Machine-learning estimates, not calculations

- HfO2 (hafnium oxide) (#29), defect pair of La incorporated on the Hf sublattice and the F interstitial: ML-predicted HSE06 association energy (neutral pair from neutral constituents, energy released on pairing) 1.44 eV
- α-alumina (#167), defect pair of Ga incorporated on the Al sublattice and N incorporated on the O sublattice: ML-predicted HSE06 association energy (Ga_Al^0 + N_O^4+ -> (Ga_Al–N_O)^4+, energy released on pairing) 0.16 eV
- beta-silicon nitride (#176), defect pair of Ge incorporated on the Si sublattice and Li incorporated on the Si sublattice: ML-estimated HSE06 association energy (Ge_Si^0 + Li_Si^2- -> (Ge_Si–Li_Si)^2-, energy released on pairing) 0.05 eV
- GaN (gallium nitride), defect pair of Y incorporated on the Ga sublattice and the Cu interstitial: estimated HSE06 association energy (Fermi energy at the valence band edge, energy released on pairing) 0.23 eV
- 4H-silicon carbide (#186), defect pair of Ti incorporated on the Si sublattice and the Ni interstitial: ML-HSE06 association energy (neutral pair from neutral constituents, energy released on pairing) 0.55 eV
- wurtzite ZnO (P63mc), Zr on Zn's site next to interstitial N: ML-HSE06 association energy (Fermi energy at the conduction band edge, energy released on pairing) 1.81 eV
- monoclinic zirconia, defect pair of Cl incorporated on the O sublattice and Se incorporated on the O sublattice: ML-estimated HSE06 association energy (neutral pair from neutral constituents, energy released on pairing) 0.41 eV
- GaP (gallium phosphide), defect pair of C incorporated on the P sublattice and Re incorporated on the Ga sublattice: surrogate HSE06 association energy (Fermi energy at the conduction band edge, energy released on pairing) -0.3 eV
- α-quartz silica, defect pair of Te incorporated on the O sublattice and the K interstitial: ML-predicted HSE06 association energy (Te_O^0 + K_i^1- -> (Te_O–K_i)^1-, energy released on pairing) 1.39 eV
- wurtzite AlN (P63mc), Fe on Al's site next to interstitial Li: ML-predicted HSE06 association energy (Fe_Al^1- + Li_i^1+ -> (Fe_Al–Li_i)^0, energy released on pairing) 1.08 eV
- Si (silicon), defect pair of the F interstitial and interstitial Si: ML-predicted HSE06 association energy (F_i^1- + Si_i^0 -> (F_i–Si_i)^1-, energy released on pairing) 1.66 eV
- monoclinic gallium oxide, defect pair of S incorporated on the O sublattice and the Be interstitial: estimated HSE06 association energy (S_O^0 + Be_i^0 -> (S_O–Be_i)^0, energy released on pairing) 0.09 eV